Estimates for ideal, clean interfaces

Within estimated r2SCAN+rVV10, hexagonal MoSe2(0001) grown on rhombohedral RbLaO2(10-14) is found to have a work of separation W_sep of 0.43 J/m².
an Ag(001)/NiSi(210) stack was studied in estimated r2SCAN+rVV10 (remark: this method has passed no lab check, and failed one on pairs that react), where its work of separation W_sep equals 2.24 J/m².
tetragonal CdGeAs2(100) grown on chalcopyrite MgGeAs2(100) was studied in estimated r2SCAN+rVV10, where its work of separation W_sep equals 1.08 J/m².
Within estimated r2SCAN+rVV10, rutile IrO2(100) grown on hexagonal Na3P(10-10) (remark: this method failed a lab check: work of separation) is found to have a work of separation W_sep of 2.03 J/m².
TaN(10-10) [P-62m] grown on hexagonal ZnO(11-20) was studied in estimated r2SCAN+rVV10 (remark: this method failed a lab check: work of separation), where its work of separation W_sep equals 2.63 J/m².
Within estimated r2SCAN+rVV10, hexagonal Re(0001) grown on rhombohedral Ba3As2O8(01-12) (remark: this method failed a lab check: work of separation) is found to have a work of separation W_sep of 0.85 J/m².
Within estimated r2SCAN+rVV10, Fm-3m PbSe(110) on Ibam SiSe2(010) is found to have a work of separation W_sep of 0.29 J/m².
R-3c Ga2O3(01-12) on Pnma Sr2Ge(001) was studied in estimated r2SCAN+rVV10, where its work of separation W_sep equals 1.46 J/m².
rhombohedral Bi4Se3(0001) grown on hexagonal LaSeF(0001) was studied in estimated r2SCAN+rVV10 (remark: this method failed a lab check: work of separation), where its work of separation W_sep equals 0.52 J/m².
Within estimated r2SCAN+rVV10, Pm-3m ScPd3(110) on P4132 Mo3Al2C(110) is found to have a work of separation W_sep of 4.22 J/m².
Within estimated r2SCAN+rVV10, cubic SrHg(110) grown on SiO2(101) [P43212] (remark: this method failed a lab check: work of separation) is found to have a work of separation W_sep of 2.49 J/m².
Within estimated r2SCAN+rVV10, α-Th(111) grown on tetragonal AgYTe2(100) (remark: this method failed a lab check: work of separation) is found to have a work of separation W_sep of 1.54 J/m².
bcc Nb(110) grown on orthorhombic ScAlO3(100) was studied in estimated r2SCAN+rVV10 (remark: this method failed a lab check: work of separation), where its work of separation W_sep equals 2.14 J/m².
hexagonal TaB2(10-11) grown on cubic RbCaF3(100) was studied in estimated r2SCAN+rVV10 (remark: this method failed a lab check: work of separation), where its work of separation W_sep equals 0.96 J/m².
Within estimated r2SCAN+rVV10, Fm-3m SrCl2(111) on R3m GeTe(11-20) is found to have a work of separation W_sep of 0.27 J/m².
cubic NbN(100) grown on bcc Na(110) was studied in estimated r2SCAN+rVV10, where its work of separation W_sep equals 0.72 J/m².
cubic La(111) grown on hexagonal Hf2S(0001) was studied in estimated r2SCAN+rVV10, where its work of separation W_sep equals 2.68 J/m².
tetragonal ZnP2(001) grown on rhombohedral InSe(0001) was studied in estimated r2SCAN+rVV10, where its work of separation W_sep equals 0.28 J/m².
hexagonal TaB2(10-12) grown on orthorhombic ScSi(010) was studied in estimated r2SCAN+rVV10, where its work of separation W_sep equals 2.64 J/m².
Within estimated r2SCAN+rVV10, B2 YAg(110) grown on D88 Ti5Si3(10-10) is found to have a work of separation W_sep of 2.91 J/m².
Within estimated r2SCAN+rVV10, I4/mmm TaNi2(001) on Cmc21 BaZnF4(010) (remark: this method failed a lab check: work of separation) is found to have a work of separation W_sep of 0.54 J/m².
tetragonal MgH2(110) grown on trigonal BaSb2O6(11-20) was studied in estimated r2SCAN+rVV10, where its work of separation W_sep equals 1.16 J/m².
Within estimated r2SCAN+rVV10, tetragonal TiAl(001) grown on orthorhombic PtSi(101) is found to have a work of separation W_sep of 4.3 J/m².
Within estimated r2SCAN+rVV10, Fm-3m Th(100) on R-3m BaTiF6(10-10) (remark: this method failed a lab check: work of separation) is found to have a work of separation W_sep of 0.93 J/m².
fcc Cu(111) grown on zinc-blende ZnTe(110) was studied in estimated r2SCAN+rVV10 (remark: this method failed a lab check: work of separation), where its work of separation W_sep equals 1.15 J/m².
Within estimated r2SCAN+rVV10, cubic PdCu3(110) grown on orthorhombic RuSb2(110) (remark: this method failed a lab check: work of separation) is found to have a work of separation W_sep of 2.52 J/m².
Within estimated r2SCAN+rVV10, orthorhombic Ru5Si3(110) grown on hexagonal Zn(0001) is found to have a work of separation W_sep of 3.08 J/m².
Within estimated r2SCAN+rVV10, cubic TiN(100) grown on AuCu3-type TmIn3(100) is found to have a work of separation W_sep of 1.38 J/m².
Within estimated r2SCAN+rVV10, L12 NbIr3(111) grown on hexagonal ScB2(10-11) is found to have a work of separation W_sep of 3.99 J/m².
a CoAl(110)/ZnAl2O4(001) stack was studied in estimated r2SCAN+rVV10 (remark: this method failed a lab check: a work of adhesion's change between two substrates), where its work of separation W_sep equals 1.28 J/m².
Within estimated r2SCAN+rVV10, tetragonal Hf5Te4(110) grown on orthorhombic Rb2ZnCl4(010) (remark: this method failed a lab check: work of separation) is found to have a work of separation W_sep of 0.45 J/m².
γ′-Cu3Al(100) grown on tetragonal VNi3(112) was studied in estimated r2SCAN+rVV10, where its work of separation W_sep equals 4.51 J/m².